Calculated results with some random noise added

compound, symmetry, system, method, remark, result
4H-silicon carbide, -, H_{i}-O_{i} associate, approximate HSE06 hybrid DFT, -, binding energy of the complex (positive = bound) for H_{i}′ + O_{i}× ⇌ (H_{i}–O_{i})′ 0.63 eV
monoclinic zirconium dioxide, -, Y_{Zr} center, approximate HSE06 hybrid DFT, the host may rearrange around Y_Zr(+1), (0/+1) defect level below the bottom of the conduction band 4.85 eV
β-Ga2O3, C2/m, Sn on Ga's site next to Zn on Ga's site, approximate HSE06 hybrid DFT, -, (+1/+2) defect level above the top of the valence band 0.59 eV
AlN (aluminum nitride), -, N_{i}-N_{i} associate, approximate HSE06 hybrid DFT, the host may rearrange around N_i–N_i(-4); N_i–N_i(-4) may not be converged; N_i–N_i(-6) is lower with its parts further apart; the host may rearrange around N_i–N_i(-6); N_i–N_i(-6) may not be converged; at or just beyond a band edge in HSE06, (−6/−4) defect level above the top of the valence band 6.46 eV
zinc-blende GaAs, F-43m, Be on Ga's site next to Ga on As's site, approximate HSE06 hybrid DFT, -, binding energy of the complex (positive = bound) for Be_{Ga}′ + Ga_{As}′ ⇌ (Be_{Ga}–Ga_{As})′′ -0.33 eV
GeO2, P3121, "Cl migration by the interstitial mechanism, α-quartz, charge -1", approximate r2SCAN meta-GGA, -, migration barrier height along [0 0 1] 0.09 eV
MgO (magnesia), -, "P_{i} migration, q = +3", approximate r2SCAN meta-GGA, -, ΔEm for 3D migration 1.46 eV
tetragonal SrTiO3, I4/mcm, F on O's site next to a vacancy of Ti, approximate HSE06 hybrid DFT, "sensitive to the host's soft mode; the perfect host can distort, which the reference lacks; the host may rearrange around F_O–v_Ti(+1); F_O–v_Ti can rearrange into a lower defect; the host may rearrange around v_Ti(0); v_Ti can rearrange into a lower defect", binding energy of the complex (positive = bound) for F_{O}• + V_{Ti}× ⇌ (F_{O}–V_{Ti})• 0.62 eV